| Crystal | Method | Remark | Result |
|---|---|---|---|
| In0.25Al0.5625Ga0.1875As/InGaAs (31.25% In) heterostructure on GaAs0.4375Sb0.5625(001) | ML-HSE06 + SOC | this method failed a lab check | conduction band offset (In0.3125Ga0.6875As relative to In0.25Al0.5625Ga0.1875As) -0.61 eV |
| SiGe (12.5% Ge)/SiGe (71.875% Ge) heterostructure on Si(110) | ML-HSE06 + SOC | this method failed a lab check | conduction band offset (Si0.28125Ge0.71875 relative to Si0.875Ge0.125) 0.10 eV |
| InAlAs (87.5% In)/InGaAs (50% In) heterostructure on InP(001) | ML-HSE06 + SOC | this method failed a lab check | conduction band offset (In0.5Ga0.5As relative to In0.875Al0.125As) 0.01 eV |
| InAs/In0.0625Ga0.9375As0.625Sb0.375 heterostructure on GaAs(001) | ML-HSE06 + SOC | this method failed a lab check | conduction band offset (In0.0625Ga0.9375As0.625Sb0.375 relative to InAs) 0.66 eV |
| In0.6875Al0.3125As0.5P0.5/InAs0.6875P0.3125 on InP(001) | ML-HSE06 + SOC | this method failed a lab check | conduction band offset (InAs0.6875P0.3125 relative to In0.6875Al0.3125As0.5P0.5) -0.51 eV |
| In0.25Al0.1875Ga0.5625As/MgSTe (18.75% Te) heterostructure on GaAs0.3125P0.6875(110) | ML-HSE06 + SOC | this method failed a lab check | conduction band offset (MgS0.8125Te0.1875 relative to In0.25Al0.1875Ga0.5625As) 0.25 eV |
| GaSb/CdSe on GaSb(001) | ML-HSE06 + SOC | this method failed a lab check | conduction band offset (CdSe relative to GaSb) -0.64 eV |
| ZnS/InAlP (62.5% In) heterostructure on MgS0.625Se0.375(110) | ML-HSE06 + SOC | this method failed a lab check | conduction band offset (In0.625Al0.375P relative to ZnS) 0.39 eV |
| In0.6875Ga0.3125As/In0.125Al0.875As0.8125Sb0.1875 on In0.75Ga0.25As(001) | ML-HSE06 + SOC | this method failed a lab check | conduction band offset (In0.125Al0.875As0.8125Sb0.1875 relative to In0.6875Ga0.3125As) 0.94 eV |
| InAlAs (18.75% In)/In0.5Al0.4375Ga0.0625As0.875Sb0.125 heterostructure on InAs0.875P0.125(001) | ML-HSE06 + SOC | this method failed a lab check | conduction band offset (In0.5Al0.4375Ga0.0625As0.875Sb0.125 relative to In0.1875Al0.8125As) -0.37 eV |
| InAlAs (62.5% In)/AlGaP (50% Al) heterostructure on Al0.5Ga0.5Sb(001) | ML-HSE06 + SOC | this method failed a lab check | conduction band offset (Al0.5Ga0.5P relative to In0.625Al0.375As) -0.02 eV |
| InAsP (6.25% P)/Zn0.1875Cd0.3125Mg0.5Se heterostructure on InP(001) | ML-HSE06 + SOC | this method failed a lab check | conduction band offset (Zn0.1875Cd0.3125Mg0.5Se relative to InAs0.9375P0.0625) 0.75 eV |
| GaAsSb (93.75% Sb)/GaAsSb (62.5% Sb) heterostructure on GaSb(001) | ML-HSE06 + SOC | this method failed a lab check | conduction band offset (GaAs0.375Sb0.625 relative to GaAs0.0625Sb0.9375) -0.28 eV |
| ZnS0.375Te0.625/Si0.46875Ge0.40625Sn0.125 on Si0.5Ge0.5(001) | ML-HSE06 + SOC | this method failed a lab check | conduction band offset (Si0.46875Ge0.40625Sn0.125 relative to ZnS0.375Te0.625) -0.35 eV |
| GaAsP (25% P)/Ge heterostructure on Al0.8125Ga0.1875As(110) | ML-HSE06 + SOC | this method failed a lab check | conduction band offset (Ge relative to GaAs0.75P0.25) -0.10 eV |
| InAs0.6875P0.3125/In0.6875Al0.3125As0.5P0.5 on InAs0.9375Sb0.0625(001) | ML-HSE06 + SOC | this method failed a lab check | conduction band offset (In0.6875Al0.3125As0.5P0.5 relative to InAs0.6875P0.3125) 0.46 eV |
| Al0.3125Ga0.6875As0.9375Sb0.0625/MgS0.5Se0.5 on GaAs0.25Sb0.75(001) | ML-HSE06 + SOC | this method failed a lab check | conduction band offset (MgS0.5Se0.5 relative to Al0.3125Ga0.6875As0.9375Sb0.0625) 0.62 eV |
| In0.1875Ga0.8125As0.0625Sb0.9375/InAlAs (6.25% In) heterostructure on Al0.75Ga0.25As(001) | ML-HSE06 + SOC | this method failed a lab check | conduction band offset (In0.0625Al0.9375As relative to In0.1875Ga0.8125As0.0625Sb0.9375) 0.11 eV |
| AlGaAs (18.75% Al)/Si heterostructure on GaAs(110) | ML-HSE06 + SOC | this method failed a lab check | conduction band offset (Si relative to Al0.1875Ga0.8125As) -0.51 eV |
| Cd0.3125Mg0.6875S0.1875Te0.8125/Hg0.375Mg0.625S0.4375Te0.5625 heterostructure on Cd0.3125Mg0.6875S0.1875Te0.8125(001) | ML-HSE06 + SOC | this method failed a lab check | conduction band offset (Hg0.375Mg0.625S0.4375Te0.5625 relative to Cd0.3125Mg0.6875S0.1875Te0.8125) -0.72 eV |
| AlAsP (68.75% P)/GaAsP (50% P) heterostructure on AlAs0.5625Sb0.4375(001) | ML-HSE06 + SOC | this method failed a lab check | conduction band offset (GaAs0.5P0.5 relative to AlAs0.3125P0.6875) 0.19 eV |
| InP/Al0.0625Ga0.9375P0.6875Sb0.3125 on Ge(110) | ML-HSE06 + SOC | this method failed a lab check | conduction band offset (Al0.0625Ga0.9375P0.6875Sb0.3125 relative to InP) 0.43 eV |
| InAlAs (37.5% In)/InGaP (62.5% In) heterostructure on Ge(110) | ML-HSE06 + SOC | this method failed a lab check | conduction band offset (In0.625Ga0.375P relative to In0.375Al0.625As) -0.05 eV |
| In0.125Al0.0625Ga0.8125As/InAsP (87.5% P) heterostructure on GaAs(001) | ML-HSE06 + SOC | this method failed a lab check | conduction band offset (InAs0.125P0.875 relative to In0.125Al0.0625Ga0.8125As) -0.11 eV |